{"compound": "Ba2SrH6", "space_group": "Fm-3m, #225", "system": "(110) slab", "method": "ML-r2SCAN", "specific surface energy [J/m2]": 0.4}